Surrogate-model predictions

crystal; space group; case; method; result
wurtzite GaN; P63mc, no. 186; nearest-neighbor C(i)–As(N) pair; ML-HSE06; binding energy (positive if they attract) (As_N(0) + C_i(0) → As_N–C_i(0)) 0.3 eV
theta-Al2O3; -; nearest-neighbor C(i)–C(i) pair; surrogate HSE06; binding energy (positive if they attract) (Fermi level at mid-gap) 2.64 eV
MgO; Fm-3m, no. 225; nearest-neighbor Va(O)–Be(Mg) pair; ML-predicted HSE06; binding energy (positive if they attract) (between neutral defects) 0.21 eV
α-quartz SiO2; -; nearest-neighbor F(i)–Va(Si) pair; surrogate HSE06; binding energy (positive if they attract) (v_Si(0) + F_i(+1) → v_Si–F_i(+1)) 2.89 eV